# Estimates from a network trained on simulations

Calculations on amorphous Pb32Ti28Si24Nb16 oxide with ML-DFT-r2SCAN (remark: a learned potential made the glass) yield a static dielectric constant of 18.
Calculations on substitutional Sb on the Sn site in stannic selenide (SnSe2) in P-3m1 with ML-DFT-HSE06 (remark: further charges may be stable) yield a (0/-1) thermodynamic transition level above the valence band edge of 1.1 eV.
With ML-HSE06+D3, we obtain for HoNb4Se8 in P63/mmc (remark: 4f levels left out) a predicted band-gap energy of 0.0 eV.
Calculations on Sn/c-BN(110) with ML-r²SCAN with HSE06 band edges (remark: this method failed a lab check) yield a Schottky barrier to the conduction band of 2.3 eV.
With ML-r²SCAN+U and PBEsol+U, we obtain for CaCr3In3FeO16 in C2/m a static εr of 13.
Calculations on TiGe7O16 in I-4 (temperature: 300) with ML-DFT-r2SCAN yield an isotropic average of the lattice thermal conductivity tensor at 300 K without isotopic disorder (phonon Boltzmann equation, r2SCAN meta-GGA) of 4 W m-1 K-1.
Calculations on the (201) face of SrRuGa3 in C2/m with ML-DFT-r2SCAN yield a WF of 3.3 eV.
Calculations on tetragonal HfSiS(001) grown on hexagonal CdS(11-20) with ML-r²SCAN+rVV10 (remark: this method failed a lab check) yield an interface separation energy of 0.3 J/m2.
Calculations on the (010) surface of Nd2Ti2O7 in Cmc21 with ML-DFT-r2SCAN (remark: 4f levels left out) yield a VBM depth below vacuum of 6.9 eV.
With ML-DFT-HSE06, we obtain for the (110) face of K2SrHfH8 in I-4 (from the bulk band edges) a VBM depth below vacuum of 4.9 eV.
Calculations on the (111) surface of Ba2TmO3Br in P4/nmm with ML-DFT-r2SCAN (remark: 4f levels left out) yield a VBM depth below vacuum of 4.3 eV.
Calculations on Cs2Y2Pb2I9Br3 in P312 with ML-r²SCAN+rVV10 yield a valence-band hole effective mass of 2.8 m_e.
Calculations on a dilute Sn solute in Sb in R-3m with ML-r²SCAN+rVV10 yield an enthalpy of solution from the pure element of 0.1 eV.
With ML-r²SCAN+rVV10, we obtain for bilayer CoC2N2Se2 (remark: this method failed a lab check) a separation work of 0.23 J/m2.
With ML-r²SCAN, averaged at 300 K, over all directions, we obtain for CuZn2SbS4 in I-42m an average effective mass of holes of 1.1 m_e.
With ML-DFT-r2SCAN, we obtain for HfSn/H-terminated diamond(111) an interface energy of 0.0 J/m2.
Calculations on the (101) face of ordered SiTe0.0625S1.9375 in C2 with ML-DFT-r2SCAN yield a H2O adsorption energy using the regularized-restored SCAN (r²SCAN) functional of -1.1 eV.
With ML-DFT-r2SCAN, we obtain for Zr2GaN in R-3m a bulk elastic modulus of 150 GPa.
With ML-DFT-HSE06, we obtain for SrTiOF4 in Pbcm (remark: without LO-TO splitting) a highest-frequency Γ mode without LO–TO splitting of 860 cm^-1.
With ML-HSE06 with spin–orbit coupling, we obtain for the junction between InxAl1−xN (x = 0.125) and In0.1875Al0.375Ga0.4375N grown on GaN(0001) (remark: this method failed a lab check) a conduction-band edge of In0.1875Al0.375Ga0.4375N above that of In0.125Al0.875N of -0.8 eV.
With ML-r²SCAN with HSE06 band edges, we obtain for NiAs2/Si(110) (remark: this method failed a lab check) a Schottky barrier to the conduction band of 0.6 eV.
With ML-DFT-r2SCAN, we obtain for potassium trioxochlorochromate (KCrO3Cl) in P4/mbm a G of 9 GPa.
Calculations on AuSn on ZnS(001) with ML-r²SCAN with HSE06 band edges (remark: this method failed a lab check) yield a Schottky barrier to the conduction band of 1.5 eV.
With ML-r²SCAN+rVV10, we obtain for amorphous Ti69Zr27Si4 oxide (remark: a learned potential made the glass) an E_form of -3.4 eV atom⁻¹.
Calculations on the (110) face of CsSc3O5 in P-4 with ML-DFT-r2SCAN yield a VBM depth below vacuum of 4.4 eV.
Calculations on the (100) face of CdPt(CN)4 in P42/mcm with ML-DFT-r2SCAN yield a surface energy γ of 0.2 J/m2.
Calculations on amorphous Ga2O3–Ta2O5 (75 mol% Ga2O3, 25 mol% Ta2O5) with ML-DFT-r2SCAN (remark: a learned potential made the glass) yield a static dielectric constant of 13.
Calculations on Th3(BO3)4 in I-43d with ML-DFT-r2SCAN yield an average electron effective mass of 7 m_e.
With ML-r²SCAN+rVV10, we obtain for amorphous P60H40 at 2.260 g/cm³ (remark: a learned potential made the glass) a tensile modulus of 76 GPa.
With ML-r²SCAN+U, we obtain for a neutral O vacancy in LaThCuBO6 in P21/c (O-rich) a ΔEf of 3.4 eV.
With ML-r²SCAN+rVV10, we obtain for the (100) face of Al2In6BiSb3Te4 in P-1 (from the bulk band edges) a VBM depth below vacuum of 4.9 eV.
Calculations on Y2Cu2O2ISe in P4mm with ML-DFT-HSE06 yield an electronic part of the relative permittivity (εel) of 6.1.